compound, space group, functional, hyperbolic window width [eV]
rhombohedral Mn5Ti3Sc2P5, R-3m, ML-r²SCAN+rVV10, 0.000